Estimates, from a fitted model

Columns: ML-estimated total thermal conductivity [W m⁻¹ K⁻¹]; ML-estimated tensile modulus [gigapascals]; ML-estimated fusion temperature [K]; ML-estimated bulk modulus K [GPa]
Sr3SiSn2O9 | 3.11 221 2000 160
CdCrTe4 | 1.01 44.1 1000 39
NiCl | 13.1 43.2 820 32
AgLaSe2 | 0.92 63 1500 56
SrSiSnO5 | 3.00 140 1900 110
NaTlI2 | 0.369 18.8 700 14
Mg2Sn0.3Si0.7 | 4.06 98 1300 51
Ba4CoIr2O9 | 1.61 109 1600 110
rhombohedral TlBr3 (R-3, No. 148) | 0.420 14.7 430 13
Rb4PbCl6 | 0.473 18.1 840 14
AlCoSb | 44.8 153 1400 120
YbZn2Bi2 | 1.92 49.7 1000 46
Li0.94H0.06Br | 1.21 38.1 730 26
Cd1.45In1.1O4Sn0.423Ti0.027 | 3.59 140 1700 160
Cu3NbS3.96Se0.04 | 3.89 62 1400 43
SrSe3 | 1.16 53 1100 37
In0.4Ga0.2As0.6P0.8 | 2.84 80 1000 59
LaTlCSe4 | 0.66 29.7 980 25
BaBiIr | 2.14 66 1500 71
SiPr2O5 | 2.73 139 2200 110
Cmcm ZrSn | 14.7 137 1900 100
CPt2Sr2 | 2.81 94 1600 90
Si0.94Sn0.06 | 31.3 137 1400 90
Tb0.85Sm0.15CuAs2 | 14.6 103 1400 90